formula, space group, method, static dielectric constant
TlAgBi2Te4, R-3m, ML-r2SCAN+rVV10 and HSE06, 99
Tl2PbN4O12, I-4, ML-r2SCAN, 18.2